ML-r2SCAN shifted to the HSE06 gap + spin-orbit coupling gives rhombohedral Bi3ScSe6 (R3m, rhombohedral) a Δn at 589 nm of 0.35. ML-r2SCAN shifted to the HSE06 gap + spin-orbit coupling predicts that tetragonal Ga2Pb2S5 (P41212, tetragonal) has a Δn at 589 nm of 0.081. ML-r2SCAN+rVV10 shifted to the HSE06 gap predicts that monoclinic CaHg3Se4 (Pm, monoclinic) has a Δn at 589 nm of 0.29. ML-r2SCAN+rVV10 shifted to the HSE06 gap predicts that monoclinic ClH3Si (P21/c, monoclinic) has a Δn at 589 nm of 0.052. ML-r2SCAN shifted to the HSE06 gap gives monoclinic CuF4K (C2/c, monoclinic) a Δn at 589 nm of 0.209. ML-r2SCAN shifted to the HSE06 gap gives monoclinic H2Li3O6Re (P21/m, monoclinic) a Δn at 589 nm of 0.071. ML-r2SCAN shifted to the HSE06 gap + spin-orbit coupling predicts that triclinic Bi2Br6H18O18S4 (P-1, triclinic) has a Δn at 589 nm of 0.198. ML-r2SCAN+rVV10 shifted to the HSE06 gap predicts that Ba2YScS5 (Cmc21) has a Δn at 589 nm of 0.070.